Compound; Symmetry; System; Method; Remark; Result
AlAsSb (Sb content 50%)/AlGaAs (Al content 43.75%) heterojunction grown on GaAs(110); -; -; ML-HSE06 with spin–orbit coupling; this method failed a lab check; conduction band offset ΔEc (positive if lower in AlAs0.5Sb0.5) 0.50 eV
NaAgZn4Sc2O8; R-3m, rhombohedral; -; ML-r2SCAN; -; shear modulus μ 48.8 GPa
Sc2Pd6Be; Fm-3m, cubic; palladium vacancy hopping, path: the easiest; ML-r2SCAN on a learned potential's paths; -; migration energy 1.11 eV
Rb2Ce2PuS6; C2/m, monoclinic; -; ML-HSE06; -; estimated band gap Eg 0.38 eV
β-AlIn0.5Ga0.5O3/β-(Al0.75In0.25)2O3 heterojunction grown on β-Ga2O3(001); -; -; an ML model of a dielectric-dependent hybrid with spin–orbit coupling; this method failed a lab check; conduction band offset ΔEc (positive if lower in β-AlIn0.5Ga0.5O3) 0.69 eV
AgScS2; P-3m1, trigonal; -; ML-r2SCANh; without LO-TO splitting; ω_max(Γ) 340 cm-1
amorphous SiO2/HfO2 with an oxide layer of 50% P and 50% Te; -; -; ML-r2SCAN; "a learned potential made the glass; this method failed a lab check; the HfO2 is largely crystalline"; threshold voltage shift -0.854 V
C29H28O4; I-4, tetragonal; -; ML-r2SCAN+rVV10; -; mh 15.2 mₑ
Mg2SeO; R3m, rhombohedral; (11-20) surface plane; ML-r2SCAN+rVV10; -; VBM depth below vacuum 5.48 eV
Rb6Br2Cl3F; C2/m; -; ML-r2SCAN; without LO-TO splitting; ω_max(Γ) 198 cm-1
1L-MoSSe (S side down)/VS2; -; -; ML-r2SCAN+rVV10; -; Wad (unrelaxed) 0.34 J m⁻²
TiNi2Ga/InP(001) Schottky junction; -; -; ML-r2SCAN with HSE06 band edges; this method failed a lab check; Ec − EF at the interface 0.23 eV